Estimates, from a fitted model

For each compound: ML-estimated volume per atom [Å^3]; ML-estimated room-temperature thermal conductivity [W m⁻¹ K⁻¹]; ML-estimated formation enthalpy [eV/atom]; ML-estimated bulk modulus K [GPa]
BaYMgCl₇ [Cc, no. 9] 26, 0.84, -2.6, 28
Cs₆V₃Ag₃IrSe₁₄ 32, 0.497, -0.9, 18
RbCdAuO2 19.5, 1.46, -1.0, 48
Pr₃Ga₅O₁₂ 12.5, 6.4, -2.9, 160
Dy(NaO)3 14.5, 3.32, -2.4, 73
SrCu₁.₄Ag₀.₃₅P₂ 18.2, 10.4, -0.65, 71
AsGa₃ 21, 11.6, -0.14, 53
Tl2AsCl3F2 25, 0.474, -1.4, 16
SmNi3N2 11.9, 15.7, -0.60, 180
NdCu2C2 13.8, 21.7, -0.11, 110
CsMg3 36, 14.5, 0.00, 14
Al₅H₆C₂F₂ 11.0, 7.5, -0.8, 55
V₀.₈Ta₀.₂ 14.7, 15.1, -0.08, 180
CeIn₂Ru₉ 16.0, 9.7, -0.04, 210
Cu₀.₀₃Ba₀.₉₇RuO₃ 13.6, 1.71, -2.0, 130
Ag₃CuSnSe₄ 24, 0.286, -0.26, 43
Co5B2 9.2, 19.7, -0.22, 250
C₈H₂Cd₃Si₁₀ [C2/m, no. 12] 12.8, 8.5, -0.07, 110
Co₃H₂Pd₃O₁₀ 9.6, 4.94, -0.9, 160
K₃V₄Sb₄O₂₂ 15.0, 2.95, -2.1, 49
Cs₂Hg₃H₂I₈S 37, 0.288, -0.64, 12
Cs₂CoHg₄TeBr₁₇ 34, 0.320, -0.8, 13
La₁₀Y₉S₂₇ [C2/m, no. 12] 24, 1.64, -2.4, 74
Ca₃CdGd₂Sb₂O₁₂ 13.2, 1.72, -2.8, 140